{"formula": "GdAl20V2Au", "sg": "P321", "xc": "ML-r²SCAN", "plasma frequency [eV]": 3.09}
{"formula": "orthorhombic Y2GeSb", "sg": "Cmcm, no. 63", "xc": "ML-r2SCAN+rVV10", "plasma frequency [eV]": 2.59}
{"formula": "monoclinic Ga5Cu2Y4", "sg": "P2/m, no. 10", "xc": "ML-r²SCAN", "plasma frequency [eV]": 4.08}
{"formula": "tetragonal Ir2SrGe2", "sg": "P4/nmm, no. 129", "xc": "ML-r²SCAN", "plasma frequency [eV]": 3.89}
{"formula": "NiSrZrNbO6", "sg": "F-43m", "xc": "ML-r²SCAN", "plasma frequency [eV]": 2.24}
{"formula": "tetragonal MnBa2S4", "sg": "I4/mmm, no. 139", "xc": "ML-r2SCAN+rVV10", "plasma frequency [eV]": 2.30}
{"formula": "trigonal Tl7Te10", "sg": "P31m, no. 157", "xc": "ML-r2SCAN+rVV10", "plasma frequency [eV]": 1.55}
{"formula": "CoRh4Ge2", "sg": "R-3m", "xc": "ML-r²SCAN", "plasma frequency [eV]": 4.13}
{"formula": "orthorhombic La5B2O2Ti4", "sg": "Imm2, no. 44", "xc": "ML-r²SCAN", "plasma frequency [eV]": 2.14}
{"formula": "tetragonal ZnRh3Fe2", "sg": "P4/mmm, no. 123", "xc": "ML-r²SCAN", "plasma frequency [eV]": 4.69}
{"formula": "tetragonal Ir3In5Sr4O13", "sg": "I4/mmm, no. 139", "xc": "ML-r²SCAN", "plasma frequency [eV]": 2.01}
{"formula": "cubic La10Sb12Pd28Au", "sg": "F-43m, no. 216", "xc": "ML-r²SCAN", "plasma frequency [eV]": 2.03}
{"formula": "orthorhombic VNi2Gd2", "sg": "Immm, no. 71", "xc": "ML-r²SCAN", "plasma frequency [eV]": 2.72}
{"formula": "orthorhombic Sr10Si6Ni5Ge4", "sg": "Immm, no. 71", "xc": "ML-r²SCAN", "plasma frequency [eV]": 2.19}
{"formula": "monoclinic Ni5Co3Be2Sb12As8", "sg": "P2/m, no. 10", "xc": "ML-r2SCAN+rVV10", "plasma frequency [eV]": 2.57}
{"formula": "hexagonal Bi8AuCa4", "sg": "P-62c, no. 190", "xc": "ML-r2SCAN+rVV10", "plasma frequency [eV]": 4.13}
{"formula": "orthorhombic PtMg2Ti", "sg": "Cmcm, no. 63", "xc": "ML-r²SCAN", "intraband plasma energy at the r2SCAN level [eV]": 2.86}
{"formula": "tetragonal IrCr3NbTa", "sg": "P4/mbm, no. 127", "xc": "ML-r²SCAN", "plasma frequency [eV]": 3.19}
{"formula": "orthorhombic CuIrRhHf", "sg": "Pmmm, no. 47", "xc": "ML-r²SCAN", "plasma frequency [eV]": 4.40}
{"formula": "orthorhombic Hf3NP", "sg": "Cmcm, no. 63", "xc": "ML-r²SCAN", "plasma frequency [eV]": 3.15}
{"formula": "tetragonal GaAu2Mg2", "sg": "P4/mbm, no. 127", "xc": "ML-r²SCAN", "plasma frequency [eV]": 6.87}
{"formula": "hexagonal Co3Mg6La2", "sg": "P-62m, no. 189", "xc": "ML-r²SCAN", "plasma frequency [eV]": 2.17}
{"formula": "trigonal Pb2Sr", "sg": "P-3m1, no. 164", "xc": "ML-r²SCAN", "plasma frequency [eV]": 1.62}
{"formula": "tetragonal Al2RhMgBa", "sg": "P4/mmm, no. 123", "xc": "ML-r²SCAN", "plasma frequency [eV]": 2.78}
{"formula": "NaNi2O4", "sg": "Cmcm", "xc": "ML-r2SCAN+U", "plasma frequency [eV]": 1.63}
{"formula": "Ce2Co21B6", "sg": "Fm-3m", "xc": "ML-r²SCAN", "plasma frequency [eV]": 2.37}
{"formula": "Nb8RhTe4S3", "sg": "R-3m", "xc": "ML-r²SCAN", "plasma frequency [eV]": 2.34}
{"formula": "MgZr6Tl2", "sg": "P-62m", "xc": "ML-r²SCAN", "plasma frequency [eV]": 2.59}
{"formula": "rhombohedral Co3CrSn2", "sg": "R-3m, no. 166", "xc": "ML-r²SCAN", "plasma frequency [eV]": 2.62}
{"formula": "tetragonal Pt2Ag6Cu30Ga3", "sg": "P4/mmm, no. 123", "xc": "ML-r²SCAN", "plasma frequency [eV]": 6.11}
{"formula": "orthorhombic InIrAuHf", "sg": "Pnna, no. 52", "xc": "ML-r²SCAN", "plasma frequency [eV]": 4.22}
{"formula": "tetragonal Au4Ni5Si4", "sg": "I4/m, no. 87", "xc": "ML-r²SCAN", "plasma frequency [eV]": 4.10}